Estimates for ideal, clean interfaces

crystal; theory; remark; result
Pbcn AlTaO4(010) on F-43m SiC(110); ML-estimated r²SCAN+rVV10; -; work of separation per unit area 1.79 J m⁻²
orthorhombic chromium monoboride (010)/cubic CoGa(110) interface; ML-estimated r²SCAN+rVV10; -; work of separation per unit area 4.09 J m⁻²
marcasite-type nickel diantimonide (101)/cubic calcium telluride (100) interface; ML-estimated r²SCAN+rVV10; this method failed a lab check: work of separation; work of separation per unit area 0.54 J m⁻²
Ca(001) on YPO4(100) (zircon structure); ML-estimated r²SCAN+rVV10; this method failed a lab check: a work of adhesion's change between two substrates; interface separation energy 0.97 J m⁻²
orthorhombic LaAsTe(100)/cubic aluminum arsenide (100) interface; ML-estimated r²SCAN+rVV10; -; work of separation per unit area 0.95 J m⁻²
rhombohedral indium fluoride (01-12)/cubic rubidium iodide (110) interface; ML-estimated r²SCAN+rVV10; -; work of separation per unit area 0.65 J m⁻²
tetragonal molybdenum disilicide (001)/body-centered tetragonal indium(001) interface; ML-estimated r²SCAN+rVV10; -; work of separation per unit area 1.65 J m⁻²
Pm-3m LaPd3(100) on C2/m NbSb2(20-1); ML-estimated r²SCAN+rVV10; -; work of separation per unit area 2.51 J m⁻²
marcasite-type copper diselenide (101)/rhombohedral lithium cobalt oxide (10-14) interface; ML-estimated r²SCAN+rVV10; this method failed a lab check: work of separation; work of separation per unit area 1.03 J m⁻²
cubic barium stannate (100)/spinel cobalt(II,III) oxide (100) interface; ML-estimated r²SCAN+rVV10; -; work of separation per unit area 2.24 J m⁻²
I4/mmm In(101) on P42/mnm MnO2(101); ML-estimated r²SCAN+rVV10; this method failed a lab check: work of separation; work of separation per unit area 1.62 J m⁻²
cubic dititanium carbide (110)/cubic cobalt aluminide (110) interface; ML-estimated r²SCAN+rVV10; -; work of separation per unit area 3.47 J m⁻²
413 MAX phase AlTi4N3(0001)/tetragonal InGaAs2(100) [zincblende (110)] interface; ML-estimated r²SCAN+rVV10; this method failed a lab check: work of separation; work of separation per unit area 2.91 J m⁻²
orthorhombic trinickel boride (001)/fcc rhodium(100) interface; ML-estimated r²SCAN+rVV10; -; work of separation per unit area 5.08 J m⁻²
β-Mo2N(001)/zircon-type zirconium silicate (110) interface; ML-estimated r²SCAN+rVV10; this method failed a lab check: work of separation; work of separation per unit area 1.48 J m⁻²
oP10-CrB4(101)/cubic yttrium dodecaboride (100) interface; ML-estimated r²SCAN+rVV10; -; work of separation per unit area 4.12 J m⁻²
Fm-3m NdSb(100) on P-6m2 GaSe(0001); ML-estimated r²SCAN+rVV10; this method failed a lab check: work of separation; work of separation per unit area 0.3 J m⁻²
Pm-3m MgAu(110) on P-421m AgYTe2(101); ML-estimated r²SCAN+rVV10; this method failed a lab check: work of separation; work of separation per unit area 0.93 J m⁻²
tetragonal tin(110)/cubic TiW(100) [bcc (100)] interface; ML-estimated r²SCAN+rVV10; -; work of separation per unit area 3.06 J m⁻²
CuPd(110) on RuO2(101) (rutile structure); ML-estimated r²SCAN+rVV10; this method has passed no lab check, and failed one on pairs that react; interface separation energy 1.9 J m⁻²
beryllium(0001)/lanthanum gallate (100) interface; ML-estimated r²SCAN+rVV10; this method failed a lab check: a work of adhesion's change between two substrates; interface separation energy 1.36 J m⁻²
hexagonal PtSn(10-10)/orthorhombic Pt2Ge3(001) interface; ML-estimated r²SCAN+rVV10; -; work of separation per unit area 1.86 J m⁻²
tetragonal molybdenum disilicide (110)/rhombohedral zinc metagermanate (0001) interface; ML-estimated r²SCAN+rVV10; this method failed a lab check: work of separation; work of separation per unit area 1.16 J m⁻²
orthorhombic silver thiophosphate (010)/tetragonal actinium oxybromide (001) interface; ML-estimated r²SCAN+rVV10; -; work of separation per unit area 0.24 J m⁻²